Estimates from a network trained on simulations for known or invented materials

| formula | space group | case | method | remark | result |
|---|---|---|---|---|---|
| CaNiGa | P4/nmm, no. 129 | - | ML-DFT-r2SCAN | - | ΔHf -0.41 eV atom⁻¹ |
| TaRu/AlGaN2(0001) stack | - | - | ML-r²SCAN with HSE06 band edges | this method failed a lab check | electron injection barrier 1.52 eV |
| TiSi2Se6 | C2/c, no. 15 | - | ML-DFT-HSE06 | - | static k value 12.9 |
| CoPtGa2O6 | Pbam, no. 55 | (210) face | ML-DFT-r2SCAN | - | E_vac − E_VBM 5.69 eV |
| Er4Zn7Ge6 | Im-3m, no. 229 | - | ML-DFT (LDA) | - | ΔHf -0.50 eV atom⁻¹ |
| RhGeTe | P4/nmm, no. 129 | - | ML-r²SCAN+rVV10 | - | predicted E_gap 0.00 eV |
| Rb3Au3I8 | C2/c, no. 15 | (310) face | ML-r²SCAN+rVV10 | - | surface formation energy 0.22 J/m^2 |
| NdMo2O6 | P42/mnm, no. 136 | Va_Nd[0] center, Nd-rich | ML-DFT-r2SCAN | - | defect formation enthalpy ΔHf 7.13 eV |
| FeNi3(100) covered by monoclinic Ga2O3(100) | - | - | ML-r²SCAN+rVV10 | this method failed a lab check | work of separation per unit area 1.83 J/m^2 |
| film of hexagonal CuAlO2(11-20) on K3OI(110) | - | - | ML-r²SCAN+rVV10 with HSE06 band edges | - | valence band lineup (CuAlO2 measured from K3OI) -1.70 eV |
| K2Se | Fm-3m, no. 225 | (331) face, from the bulk band edges | ML-DFT-HSE06 | - | E_vac − E_VBM 4.35 eV |
| SrLaGaTiO6 | R3 | (01-12) surface | ML-DFT-r2SCAN | - | E_vac − E_VBM 5.62 eV |